A fitted model's guesses.

Task: estimate the ML model of a learned potential result for melt-quenched amorphous Si$_{33.8}$Al$_{2.5}$O$_{48.4}$N$_{15.3}$.
Answer: density 2.5 g/cm³